Rough figures, taken from calculations and perturbed at random

{"compound": "monoclinic HfO2", "space_group": "P21/c", "system": "Ba substituting for Hf as a nearest neighbour of one Ta atom in place of a host Hf atom", "method": "approximate HSE06", "remark": "the host may rearrange around Ba_Hf–Ta_Hf(+2); a lower state of Ba_Hf–Ta_Hf(+2) may be missing; the host may rearrange around Ba_Hf–Ta_Hf(+1)", "ε(+2/+1) referenced to the valence band edge [eV]": 0.51}
{"compound": "4H-SiC", "system": "B on Si's site next to B on Si's site", "method": "approximate HSE06", "remark": "the host may rearrange around B_Si–B_Si(+2); at or just beyond a band edge in HSE06", "E(+2/0) − E_VBM [eV]": 0.02}